{"formula": "monoclinic K2Ra6Te3P2PdSe12", "sg": "P21/c", "case": "temperature: 300 K", "xc": "ML-r2SCAN+rVV10", "κ-weighted median phonon speed [km s⁻¹]": 1.30}
{"formula": "MAX-phase Zr2InN(0001) deposited on tetragonal ZrO2(101)", "xc": "ML-r2SCAN+rVV10", "shortest interatomic distance across the interface [angstrom]": 2.16}
{"formula": "GdRhS3", "sg": "R-3", "xc": "ML-r2SCAN", "atomic volume [Å³/atom]": 20.7}
{"formula": "fcc Al(111) deposited on tetragonal Ba2CaWO6(112), coincidence cell 3", "xc": "ML-r2SCAN+rVV10", "shortest interatomic distance across the interface [angstrom]": 1.82}